Machine-learning estimates (not simulated directly):

* Ac$_2$CaMnO$_6$ (C2/m): ML-r2SCAN+U energy of the next same-spin conduction band above the lowest conduction band 0.24 eV